According to ML-r2SCAN meta-GGA, a (112) slab of TaV2Ge (tantalum vanadium germanide) (P42/mmc) has a γ_surf of 2.2 J/m2.
At the ML-r2SCAN meta-GGA level, ordered Y3Mg4.5Zn6.5 (Pmma) shows a B0 of 61 GPa.
According to ML-r2SCAN meta-GGA, amorphous Co59Mo21Sb20 (at.%) (remark: a learned potential made the glass; the modulus is about 15% above a fully relaxed glass's) has a Young's modulus of 116 GPa.
According to an ML model of the study of adsorption in HSE06+D4 (starting from r2SCAN's structures), a (110) slab of intermetallic Zr5AgHg2 (Imm2) has an adsorption energy E_ads of CO calculated using HSE06 with the D4 dispersion correction of -3.5 eV.
According to ML-r2SCAN+rVV10, a (10-12) slab of HfTa23C12 (hafnium tantalum carbide) (P3m1) has a γ_surf of 3.4 J/m2.
According to ML-r2SCAN+rVV10 with HSE06 band edges, Fd-3m HfMo2(100) on Fd-3m C(100) (remark: this method failed a lab check) has an electron injection barrier of 4.1 eV.
According to ML-r2SCAN meta-GGA, LaSmY11AsPt (P63/mmc) (remark: 4f levels left out) has an estimated bandgap energy of 0.0 eV.
According to ML-r2SCAN+rVV10 with HSE06 band edges, Co(0001) on CaF2(110) (fluorite structure) has an electron injection barrier of 4.3 eV.
According to ML-HSE06 hybrid DFT, BaAu2O4 (barium gold oxide) (I41/a) has an optical permittivity ε_opt of 5.3.
At the ML-r2SCAN meta-GGA level, intermetallic RhAuGa4 (Imma) shows a shear modulus of elasticity of 25 GPa.
At the ML-r2SCAN+rVV10 level, Pb4MgSeS4 (C2/m) shows a hole effective mass of 0.28 m_0.
According to ML-HSE06 hybrid DFT, PdCrSb4 (palladium chromium antimonide) (P2) has an estimated bandgap energy of 0.0 eV.
At the ML-r2SCAN+rVV10 with HSE06 band edges level, ZrS3 monolayer contacted by NiTe2 (remark: this method failed a lab check) shows an electron injection barrier of 0.2 eV.
At the ML-r2SCAN+rVV10 level, amorphous Ge26As16Se58 (at.%) (remark: a learned potential made the glass) shows a mass density (ρ) of 4.3 g/cm^3.
According to ML-r2SCAN meta-GGA, BiHfSbO6 (C2) has an optical permittivity ε_opt of 4.7.
According to ML-r2SCAN meta-GGA, Na2GaAlO4 (Pbca) (temperature: 300) has a directionally averaged lattice thermal conductivity κl at 300 K for a monoisotopic composition (Peierls–Boltzmann equation, r2SCAN) of 4 W/m·K.